| crystal | functional | interfacial dipole shift [eV] |
|---|---|---|
| F-43m CdTe(111)B on I4/mmm Sr2ZnN2(001) | ML-r2SCAN+rVV10 | 2.5 |